Surrogate-model predictions

When a Ta5B6(010) (Cmmm)/Ti9Se2(010) (Pbam) junction is calculated with estimated r2SCAN+rVV10, the work of separation is 3.64 J/m².
When a TiSi2(010) (Fddd)/LuPd(110) (Pm-3m) junction is calculated with estimated r2SCAN+rVV10, the work of separation is 2.66 J/m².
When a Nb2C(201) (Pnma)/CoB(001) (Pnma) junction is calculated with estimated r2SCAN+rVV10, the work of separation is 4.78 J/m².
We ran estimated r2SCAN+rVV10 on I-4 ZnIn2Te4(100) on F-43m TiPtGe(100) and found that its work of separation is 1.43 J/m².
When a TaC(100) (Fm-3m)/OsAs2(010) (Pnnm) junction is calculated with estimated r2SCAN+rVV10 (remark: this method failed a lab check: work of separation), the work of separation is 1.45 J/m².
When P4132 Ta3Al2C(100) on Pm-3m HoRh(100) is calculated with estimated r2SCAN+rVV10, the work of separation is 4.82 J/m².
We ran estimated r2SCAN+rVV10 on P-6m2 WC(10-11) on P63/mmc BaNiO3(10-10) (remark: this method failed a lab check: work of separation) and found that its work of separation is 1.98 J/m².
When the Ca(111)/scheelite-structured HfGeO4(112) interface is calculated with estimated r2SCAN+rVV10 (remark: this method failed a lab check: a work of adhesion's change between two substrates), the work of separation is 2.65 J/m².
We ran estimated r2SCAN+rVV10 on R-3m Ti5Al2C3(0001) on P63mc AlN(11-20) (remark: this method failed a lab check: work of separation) and found that its work of separation is 2.95 J/m².
When Im-3m Cs(100) on Pm-3n Nb3Sn(100) is calculated with estimated r2SCAN+rVV10, the work of separation is 0.84 J/m².
We ran estimated r2SCAN+rVV10 on a Cu2SnTe3(121) (Imm2)/SrPd2(111) (Fd-3m) junction and found that its work of separation is 2.09 J/m².
When Pm-3m TmTl(110) on I41/amd TiO2(101) is calculated with estimated r2SCAN+rVV10 (remark: this method failed a lab check: work of separation), the work of separation is 2.09 J/m².
When a Li2S(111) (Fm-3m)/Ba2OTe(001) (P4/nmm) junction is calculated with estimated r2SCAN+rVV10, the work of separation is 0.33 J/m².
We ran estimated r2SCAN+rVV10 on P42/mnm ZnF2(101) on P42/m La2Pd2O5(110) and found that its work of separation is 1.65 J/m².
When a PrHg(111) (Pm-3m)/MoSi2(110) (I4/mmm) junction is calculated with estimated r2SCAN+rVV10, the work of separation is 2.39 J/m².
We ran estimated r2SCAN+rVV10 on a MoSi2(110) (I4/mmm)/Bi2GeTe4(0001) (R-3m) junction (remark: this method failed a lab check: work of separation) and found that its work of separation is 1.42 J/m².
When a Sr4P2O(101) (I4/mmm)/RhF3(01-12) (R-3c) junction is calculated with estimated r2SCAN+rVV10, the work of separation is 2.52 J/m².
We ran estimated r2SCAN+rVV10 on a PrHg(100) (Pm-3m)/LaRh2(100) (Fd-3m) junction and found that its work of separation is 3.44 J/m².
We ran estimated r2SCAN+rVV10 on a Co(111) (Fm-3m)/NiS(11-20) (R3m) junction and found that its work of separation is 2.87 J/m².
When a LuRh2(100) (Fd-3m)/Y2BiO2(101) (I4/mmm) junction is calculated with estimated r2SCAN+rVV10, the work of separation is 2.44 J/m².
We ran estimated r2SCAN+rVV10 on a Cu(100) (Fm-3m)/BeTe(100) (F-43m) junction (remark: this method failed a lab check: work of separation) and found that its work of separation is 1.68 J/m².
We ran estimated r2SCAN+rVV10 on a PdCu3(110) (Pm-3m)/MoO3(100) (Pnma) junction (remark: this method failed a lab check: work of separation) and found that its work of separation is 1.24 J/m².
When a CuTe(001) (Pmmn)/NiS(11-20) (R3m) junction is calculated with estimated r2SCAN+rVV10, the work of separation is 0.41 J/m².
When a Ti(0001) (P63/mmc)/Pd7Se4(100) (P21212) junction is calculated with estimated r2SCAN+rVV10, the work of separation is 4.12 J/m².
When R-3m B13C2(01-12) on P4/nmm SnO(001) is calculated with estimated r2SCAN+rVV10 (remark: this method failed a lab check: work of separation), the work of separation is 2.2 J/m².
We ran estimated r2SCAN+rVV10 on a SrAgP(10-10) (P63/mmc)/SrS(100) (Fm-3m) junction and found that its work of separation is 0.69 J/m².
We ran estimated r2SCAN+rVV10 on a Pd(110) (Fm-3m)/TaRu(101) (P4/mmm) junction and found that its work of separation is 4.71 J/m².
We ran estimated r2SCAN+rVV10 on P63/mmc Re(0001) on Fd-3m SrPd2(100) and found that its work of separation is 2.93 J/m².
We ran estimated r2SCAN+rVV10 on a TaSe3(001) (P21/m)/RuIn3(101) (P42/mnm) junction (remark: this method failed a lab check: work of separation) and found that its work of separation is 1.14 J/m².
When a BaBr2(101) (Pnma)/HfO2(10-1) (P21/c) junction is calculated with estimated r2SCAN+rVV10, the work of separation is 0.75 J/m².
When a MgGeP2(100) (I-42d)/InGaN2(100) (Pmc21) [wurtzite (11-20)] junction is calculated with estimated r2SCAN+rVV10, the work of separation is 1.61 J/m².
When a PtGe(101) (Pnma)/La2Si2O7(001) (P21/c) junction is calculated with estimated r2SCAN+rVV10 (remark: this method failed a lab check: work of separation), the work of separation is 1.09 J/m².